| Crystal | Space group | System | Theory | Median speed of heat-carrying phonons [km s⁻¹] |
|---|---|---|---|---|
| SrCoF5 | #15 | 300 K | ML-r²SCAN+U | 2.58 |
| Na6Sb2TeSe3I4 | #166 | 300 K | ML-r²SCAN+rVV10 | 1.46 |